Neural-network predictions for real and hypothetical materials.

Calculations on rhombohedral NaNO3(0001) on a cubic GaAs(110) substrate with ML-r²SCAN+rVV10 with HSE06 band edges yield a valence band discontinuity ΔE_v (positive if higher in NaNO3) of -3.37 eV.
Calculations on orthorhombic Rh2S3(100) on a hexagonal InGaO3(0001) substrate with ML-r²SCAN+rVV10 with HSE06 band edges yield a valence band discontinuity ΔE_v (positive if higher in Rh2S3) of 2.50 eV.